KV(SO4)2 in C2/m by ML-r2SCAN+U -> energy by which FM order is favored over the best competing order -2 meV per magnetic atom
La4SbBi5 in Pmmm by ML-r2SCAN+rVV10 -> crystal binding energy relative to isolated atoms 4.22 eV per atom
Na2Ca2Si4O11 in P-1 by ML-DFT (r2SCAN) -> vib. free energy (1000 K) -171 meV per atom
β-SrGe(PO4)2, at T = 300 K by ML-DFT (r2SCAN) -> phononic part of the thermal conductivity 3.60 W/mK